compound  symmetry  system  theory  result
Y4N2S3  C2/m  -  ML-r2SCAN+rVV10  ΔE(VB1–VB2) 0.496 eV
cubic Fe64NiSi63  Pm-3m, #221  -  ML-r2SCAN  magnitude of the spin polarization at the Fermi level 3.3 %
La3FeMoN6  P-62c  -  ML-r2SCAN  vibrational frequency with the highest IR intensity 481 cm-1
BaZnCr2O8  R-3  at 300 K  ML-r2SCAN  percent of lattice heat conduction due to interband phonon tunneling 16.1
monoclinic Nb6Hf5  C2/m, #12  -  ML-r2SCAN  absorptive part of the interband relative permittivity at 0.5 eV 133
In0.1875Al0.8125As0.625P0.375/AlAs0.9375P0.0625 interface on a (001) GaAs0.875Sb0.125 substrate  -  -  ML-HSE06 with spin–orbit coupling  predicted band gap of AlAs0.9375P0.0625 1.91 eV
hexagonal Zr2CaFe3  P63/mmc, #194  -  ML-r2SCAN  ρ × λ (worst axis) 39.9 ×10⁻¹⁶ Ω m²
monoclinic KNaMnO2  C2/m, #12  -  ML-r2SCAN+U and HSE06  absolute infrared intensity of the most intense band 427 km/mol
monoclinic K2C2O4  P21/c, #14  -  ML-r2SCAN  dE_g/dP -34 meV/GPa
orthorhombic Sr2Pa2O7  Imma, #74  -  ML-r2SCAN  E_bind of the hole polaron 277 meV
Cd17H14CoN2O4  P-1  -  ML-r2SCAN+rVV10  elastic tensor component C13 36 GPa
hexagonal Ca3Mg2AgIn3  P-62m, #189  -  ML-r2SCAN  largest intraband plasma frequency 5.36 eV
monoclinic ZrS2O8  C2/c, #15  at 300 K  ML-r2SCAN  heat-capacity-weighted anharmonic phonon linewidth as a percentage of frequency 3.60
tetragonal Ir8Zn  I4/mmm, #139  -  ML-r2SCAN  modulus of hydrostatic compression 322 GPa
triclinic C7H7IN2S3  P-1, #2  -  ML-r2SCAN+rVV10  E_CB2 − E_CB1 0.08 eV
orthorhombic CaYAl6  Pmm2, #25  -  ML-r2SCAN  largest intraband plasma frequency 4.90 eV